Read every value below as a machine-learned estimate of what the stated method would give, not as a calculation or measurement. Some random noise has been added.

The table lists the ML-r2SCAN+rVV10 work of adhesion (energy per area to part the interface into relaxed surfaces, leaving the impurity where the energy is lower) for the interface between Be(0001) and Ti-ended TiB2(0001) (aluminium diboride structure) containing Cl impurities at 6.3e14 cm⁻² (remark: this method has passed no lab check, and failed one on pairs that react) as 0.4 J/m2.
System: In(101) on aluminium diboride-type ScB2(10-11) with an amount of C equivalent to 2/3 ML where the two meet (remark: this method has passed no lab check, and failed one on pairs that react); functional: ML-r2SCAN+rVV10; impurity-modified work of separation: about 1.13 J/m².
The ML-r2SCAN+rVV10 number for the impurity-modified work of separation of the Pt(111)/β-gallia-type Ga2O3(100) junction incorporating Mn impurities at 2.8e14 cm⁻² (remark: this method failed a lab check: a work of adhesion's change between two substrates) is 1.3 J/m².
The predicted relaxed film-substrate work of separation for TiN(001) (rock salt structure) coated with Ir(001), with 5.0e14 F atoms per square centimetre at the boundary (remark: not checked against measurements), using ML-r2SCAN, is 0.5 J/m2.
Turning to ζ-Fe2N-type V2C(111) coated with Sr(111), with Mg impurities at 5.2e14 cm⁻² at the boundary (remark: not checked against measurements), the ML-r2SCAN work of separation (relaxed, with the impurity staying on whichever surface gives the lower energy) amounts to about 1.3 J/m2.
For an interface holding 5.9 atoms/nm² of N between Ag(111) and C-ended tungsten carbide-type WC(0001) (remark: not checked against measurements), the relaxed separation energy per unit area at the ML-r2SCAN level of theory is 1.3 J/m2.
The relaxed separation work (lower of the values for leaving the impurity on the film or on the substrate) obtained with ML-r2SCAN for an overlayer of Ti(0001) on rock salt-type HfC(001) with B at a coverage of 1/4 ML at the buried interface (remark: not checked against measurements) is about 3.3 J/m2.
Next is the Cr(110)/wurtzite-type ZnO(10-10) stack with C at 0.50 monolayer coverage between the layers (remark: not checked against measurements), where ML-r2SCAN puts the film-substrate work of separation (including relaxation, with the impurity remaining on the surface where it is more stable) at 1.3 J/m².
The relaxed work of separation obtained with ML-r2SCAN for Ru(0001) bonded to rhombohedral perovskite-type LaAlO3(10-14) with 7.4e14 atoms/cm² of C in between (remark: not checked against measurements) is 0.95 J/m².
Density functional theory with ML-r2SCAN puts the interfacial work of separation (both surfaces relaxed, impurity retained by the one that binds it more strongly) for Sb(0001) in contact with Nb-ended NbB2(0001) (aluminium diboride structure) across an interface containing 8.3e14 Mn atoms per square centimetre (remark: not checked against measurements) at 2.9 J/m2.
Result for Cu(111) on M′-fergusonite-type YTaO4(010) with Mg at an areal density of 4.7 nm^-2 trapped beneath the film (remark: not checked against measurements), ML-r2SCAN level, relaxed film-substrate work of separation: 0.7 J/m2.
Entry for Ni(001) bonded to ZrO2(101) (tetragonal zirconia structure) with a sheet density of 9.9e14 S atoms per cm² in between (remark: not checked against measurements): ML-r2SCAN separation energy per unit area (after relaxation, impurity kept on the side that minimizes the energy) = 0.1 J/m2.
With exchange and correlation described by ML-r2SCAN, the film-substrate work of separation (including relaxation, with the impurity remaining on the surface where it is more stable) for the Au(001)/TaB(101) (CrB structure) interface with 6.4 atoms/nm² of S (remark: not checked against measurements) is 0.4 J/m2.
Based on ML-r2SCAN+rVV10, the work of adhesion (energy per area to part the interface into relaxed surfaces, leaving the impurity where the energy is lower) for Bi(0001) deposited over 9.2e14 Cr atoms per square centimetre on fluorite-type CoSi2(110) (remark: this method has passed no lab check, and failed one on pairs that react) is estimated at 1.6 J/m².
